Machine-learning estimates, not calculations

ML-HSE06 gives the nearest-neighbour configuration of Na at a site normally held by Si and C at a site normally held by O in sinoite (Si2N2O) a binding energy of the pair in charge state -5 of -3.04 eV.

ML-HSE06 gives La on Zr's site next to Zn on Zr's site in monoclinic ZrO2 a stabilization energy of the pair in La_Zr(0) + Zn_Zr(0) → La_Zr–Zn_Zr(0) of 1.44 eV.

ML-estimated r2SCAN predicts that Ni on interstitial sites with charge +3 in bixbyite In2O3 has an activation energy for migration of 1.07 eV.

estimated HSE06 predicts that Cu on B's site next to interstitial Na in zinc-blende BN has a binding energy (positive if they attract) (Fermi level at the conduction band's bottom) of 2.24 eV.